{"formula": "a-Hf₆₉Co₂B₁₄P₁₅ (at.%)", "xc": "ML-r²SCAN", "remark": "a learned potential made the glass", "density ρ [g/cm^3]": 12.41}
{"formula": "amorphous Hf56Ti25Si13Ta6 oxide", "xc": "ML-r2SCAN+rVV10", "remark": "a learned potential made the glass", "density ρ [g/cm^3]": 7.12}
{"formula": "non-crystalline Si₂₀P₁₈Se₆₂ (at.%)", "xc": "ML-r2SCAN+rVV10", "remark": "a learned potential made the glass", "density ρ [g/cm^3]": 3.36}
{"formula": "non-crystalline Mg₀.₇₆Nb₀.₁₃P₀.₁₁O₀.₉₁N₀.₃", "xc": "ML-r2SCAN+rVV10", "remark": "a learned potential made the glass", "density ρ [g/cm^3]": 3.38}
{"formula": "non-crystalline (Al₂O₃)₀.₅₄(Ta₂O₅)₀.₄₆", "xc": "ML-r2SCAN+rVV10", "remark": "a learned potential made the glass", "density ρ [g/cm^3]": 5.82}
{"formula": "amorphous B43Si35Al22 oxide", "xc": "ML-r2SCAN+rVV10", "remark": "a learned potential made the glass", "density ρ [g/cm^3]": 2.15}
{"formula": "a-Fe₇₇Zr₇B₁₆ (at.%)", "xc": "ML-r²SCAN", "remark": "a learned potential made the glass", "density ρ [g/cm^3]": 7.34}
{"formula": "non-crystalline (Bi₂O₃)₀.₈₃₅(TiO₂)₀.₁₆₅", "xc": "ML-r2SCAN+rVV10", "remark": "a learned potential made the glass", "density ρ [g/cm^3]": 8.12}
{"formula": "a-Ni₆₃W₂₃Si₁₄ (at.%)", "xc": "ML-r²SCAN", "remark": "a learned potential made the glass", "density ρ [g/cm^3]": 11.64}
{"formula": "non-crystalline Ag₃₉Ga₉Te₅₂ (at.%)", "xc": "ML-r2SCAN+rVV10", "remark": "a learned potential made the glass", "density ρ [g/cm^3]": 7.01}
{"formula": "non-crystalline Ge₂₇Si₂₈S₄₅ (at.%)", "xc": "ML-r2SCAN+rVV10", "remark": "a learned potential made the glass", "density ρ [g/cm^3]": 2.75}
{"formula": "amorphous Y39Hf25Zr21Sc15 oxide", "xc": "ML-r2SCAN+rVV10", "remark": "a learned potential made the glass", "density ρ [g/cm^3]": 6.21}
{"formula": "amorphous Fe61Co18B21", "xc": "ML-r²SCAN", "remark": "a learned potential made the glass", "density ρ [g/cm^3]": 7.55}
{"formula": "non-crystalline (TiO₂)₀.₅₀₉(Ta₂O₅)₀.₂₃(GeO₂)₀.₂₄₈(Nb₂O₅)₀.₀₁₂", "xc": "ML-r2SCAN+rVV10", "remark": "a learned potential made the glass", "density ρ [g/cm^3]": 5.50}
{"formula": "non-crystalline Zr₃₁Ni₁₁B₅₈ (at.%)", "xc": "ML-r²SCAN", "remark": "a learned potential made the glass", "density ρ [g/cm^3]": 6.12}
{"formula": "non-crystalline (ZrO₂)₀.₇₂₆(La₂O₃)₀.₂₇₄", "xc": "ML-r2SCAN+rVV10", "remark": "a learned potential made the glass", "density ρ [g/cm^3]": 5.82}